ML-r²SCAN+rVV10 predicts that amorphous Al61Zr18Ta11Pb10 oxide (remark: a learned potential made the glass) has a density of 5.03 g/cm³.

ML-r2SCAN predicts that hafnium monocarbide (HfC) [P6₃/mmc, no. 194] has a plasma frequency of 3.26 eV.